Neural-network predictions for materials that may not exist (not first-principles results)

We ran ML-r2SCAN+U on cubic Co1 Mg31 O32 (Pm-3m) and found that its F_vib(298 K) is 59 meV/atom. When orthorhombic Co1 Na2 Nb2 O8 Sr1 (Amm2) is calculated with ML-r2SCAN+U, the F_vib(298 K) is 26 meV/atom. We ran ML-r2SCAN+rVV10 on VO(PO4) (P21/c) and found that its F_vib(298 K) is 75 meV/atom. We ran ML-DFT-r2SCAN on orthorhombic Ga5 Mg1 (Cmmm) and found that its F_vib(298 K) is -51 meV/atom. When monoclinic Mn2 O5 Te1 (P2_1/c) is calculated with ML-r2SCAN+U, the F_vib(298 K) is 34 meV/atom. We ran ML-r2SCAN+rVV10 on tetragonal Rb1 Te4 Y1 (P4/nbm) and found that its F_vib(298 K) is -67 meV/atom. We ran ML-DFT-r2SCAN on cubic La2 O4 Zn1 (Fd-3m) and found that its F_vib(298 K) is 7 meV/atom. When Ba4Ge3O10 (Cmce) is calculated with ML-r2SCAN+U, the F_vib(298 K) is 21 meV/atom. When tetragonal Ca2 Si2 Sn6 Ta5 (P4/m) is calculated with ML-DFT-r2SCAN, the F_vib(298 K) is -26 meV/atom. When Mn6Cr4S3O2 (Pm) is calculated with ML-r2SCAN+rVV10, the F_vib(298 K) is -1 meV/atom. We ran ML-DFT-r2SCAN on monoclinic B2 Ba2 Cl1 Ho1 O6 (P2_1/m) and found that its F_vib(298 K) is 42 meV/atom. We ran ML-DFT-r2SCAN on monoclinic As2 Bi1 Ni1 O18 V5 (Cc) and found that its F_vib(298 K) is 41 meV/atom. When monoclinic Al3 Ga1 Ge2 Mg2 Sb8 (Cm) is calculated with ML-r2SCAN+rVV10, the F_vib(298 K) is -28 meV/atom. When orthorhombic Ga1 Na1 O4 Se1 (Cmc2_1) is calculated with ML-DFT-r2SCAN, the F_vib(298 K) is 30 meV/atom. We ran ML-r2SCAN+rVV10 on orthorhombic Cl6 Cs2 Sn1 (Imma) and found that its F_vib(298 K) is -47 meV/atom. When orthorhombic Ga1 Pd2 Sr1 (Pnma) is calculated with ML-DFT-r2SCAN, the F_vib(298 K) is -48 meV/atom. We ran ML-DFT-r2SCAN on tetragonal Ag2 Ba1 Cr1 S4 (I-42m) and found that its F_vib(298 K) is -38 meV/atom. When tetragonal In1 Pt12 Sn3 (P4/mmm) is calculated with ML-DFT-r2SCAN, the F_vib(298 K) is -50 meV/atom. When Ca2Ag(VO4)2 (C2/m) is calculated with ML-DFT-r2SCAN, the F_vib(298 K) is 36 meV/atom. We ran ML-DFT-r2SCAN on LaTa7O19 (P-6c2) and found that its F_vib(298 K) is 41 meV/atom. When monoclinic As1 Br5 Mg1 (P2_1/c) is calculated with ML-DFT-r2SCAN, the F_vib(298 K) is -55 meV/atom. We ran ML-r2SCAN+U on monoclinic Mn4 O8 Sr1 (C2/m) and found that its F_vib(298 K) is 50 meV/atom. When hexagonal Ca1 Cs6 Se4 (P6_3mc) is calculated with ML-r2SCAN+rVV10, the F_vib(298 K) is -86 meV/atom. When Eu6MnCoGe9Pt3 (P4/mmm) is calculated with ML-DFT-r2SCAN, the F_vib(298 K) is -45 meV/atom. When SrCa2BiN (P4/mmm) is calculated with ML-r2SCAN+rVV10, the F_vib(298 K) is -24 meV/atom. We ran ML-r2SCAN+rVV10 on orthorhombic Hf1 S8 Ti3 (Pbam) and found that its F_vib(298 K) is 3 meV/atom. We ran ML-r2SCAN+U on monoclinic O6 Se2 Ti1 (P2_1/c) and found that its F_vib(298 K) is 38 meV/atom. When monoclinic Rb1 S2 Sb1 (C2/c) is calculated with ML-r2SCAN+rVV10, the F_vib(298 K) is -43 meV/atom. When monoclinic C12H6MnBi2S4 (C2/c) is calculated with ML-r2SCAN+rVV10, the F_vib(298 K) is 136 meV/atom. We ran ML-DFT-r2SCAN on monoclinic Ca1 F4 Sr1 (P2_1/c) and found that its F_vib(298 K) is 3 meV/atom. We ran ML-DFT-r2SCAN on triclinic Br3 Cl1 F1 H3 K2 Rb6 (P-1) and found that its F_vib(298 K) is -42 meV/atom. We ran ML-r2SCAN+U on tetragonal Fe1 O10 Si4 Yb1 (P4/ncc) and found that its F_vib(298 K) is 67 meV/atom.